Estimates for ideal, clean interfaces

| compound | functional | interfacial work of separation [J/m^2] |
|---|---|---|
| P6222 TaGe2(10-11) on Im-3m Ta(110) | surrogate r²SCAN+rVV10 | 3.93 |